Calculated results with some random noise added

α-quartz SiO2, P replacing a Si atom by approximate HSE06 -> +1/-1 level relative to the VBM 6.18 eV
zinc-blende GaAs, H interstitial beside a N atom occupying an As site by approximate HSE06 (remark: the host may rearrange around N_As–H_i(-1)) -> ε(0/-1) referenced to the valence band edge 1.08 eV
monoclinic ZrO2, Al on the Zr site paired with an Al_Zr substitution by approximate HSE06 -> transition level above valence band (0/-2) 1.27 eV
theta-Al2O3, gallium substituting for aluminum paired with substitutional magnesium on the aluminum sublattice by approximate HSE06 -> transition level above valence band (+1/0) 0.4 eV
wurtzite GaN in P63mc, In on Ga's site next to interstitial N by approximate HSE06 -> binding energy (positive if they attract) (In_Ga(0) + N_i(+2) → In_Ga–N_i(+2)) 0.12 eV
alpha-quartz GeO2 in P3121, Hf atom occupying a Ge site next to Hf in place of one Ge atom by approximate HSE06 -> transition level above valence band (+1/0) 1.17 eV
beta-Ga2O3 in C2/m, nearest-neighbor pair of a Ga atom at an interstitial site and a N_O substitution by approximate HSE06 -> +2/0 charge-state transition energy above the VBM 3.57 eV
silicon, nickel interstitial beside nitrogen at a silicon site by approximate HSE06 (remark: the host may rearrange around N_Si–Ni_i(0); the host may rearrange around N_Si–Ni_i(-1)) -> (0/-1) level measured from the valence band maximum 0.78 eV
monoclinic HfO2, single Sn atom replacing Hf as a nearest neighbour of Sc substituting for Hf by approximate HSE06 -> binding energy for Sc_Hf(-1) + Sn_Hf(-2) → Sc_Hf–Sn_Hf(-3) -0.27 eV
wurtzite AlN, 1NN complex of a single C atom replacing N with B occupying one Al site by approximate HSE06 (remark: B_Al–C_N(+3) has rearranged away from the named sites) -> transition level above valence band (+3/+2) 0.82 eV
cubic BN, interstitial Sb in charge state -1 by approximate r2SCAN -> migration barrier (in all three dimensions) 5.9 eV
rhombohedral LaAlO3, interstitial Sn atom in charge state 0 by approximate r2SCAN (remark: r2SCAN's barrier changed by -0.60 eV from the smaller supercell to the larger, so it may not be converged in the cell's size) -> migration barrier (in all three dimensions) 1.89 eV